Estimates for ideal, clean interfaces

estimated r²SCAN+rVV10 run on Rh(110) on top of Fe3Al2Si4(021) finished: work of separation = 4.95 J/m²